{"compound": "RbRuF5", "space_group": "C2/c", "method": "ML-r²SCAN shifted to the HSE06 gap", "lowest photon energy with direct absorption coefficient α_dir ≥ 1 μm⁻¹ [eV]": 3.01}
{"compound": "Co2KNa2O5", "space_group": "Cmcm", "method": "ML-r²SCAN+U shifted to the HSE06 gap", "lowest photon energy with direct absorption coefficient α_dir ≥ 1 μm⁻¹ [eV]": 2.53}
{"compound": "Cl12F6K2Rb4Sn3", "space_group": "R-3", "method": "ML-r²SCAN+rVV10 shifted to the HSE06 gap", "lowest photon energy with direct absorption coefficient α_dir ≥ 1 μm⁻¹ [eV]": 5.27}
{"compound": "Mo3Na3Ni4O17Ta2", "space_group": "P21", "method": "ML-r²SCAN+U shifted to the HSE06 gap", "lowest photon energy with direct absorption coefficient α_dir ≥ 1 μm⁻¹ [eV]": 1.67}
{"compound": "Au2FrNa3Sb2", "space_group": "Pm", "method": "ML-r²SCAN+rVV10 shifted to the HSE06 gap", "lowest photon energy with direct absorption coefficient α_dir ≥ 1 μm⁻¹ [eV]": 1.06}
{"compound": "CaTcO4F", "space_group": "C2/m", "method": "ML-r²SCAN shifted to the HSE06 gap", "lowest photon energy with direct absorption coefficient α_dir ≥ 1 μm⁻¹ [eV]": 4.72}
{"compound": "H16N2O2Si16", "space_group": "P-1", "method": "ML-r²SCAN+rVV10 shifted to the HSE06 gap", "lowest photon energy with direct absorption coefficient α_dir ≥ 1 μm⁻¹ [eV]": 2.73}
{"compound": "Bi2Mg6NP", "space_group": "Fm-3m", "method": "ML-r²SCAN shifted to the HSE06 gap", "lowest photon energy with direct absorption coefficient α_dir ≥ 1 μm⁻¹ [eV]": 1.00}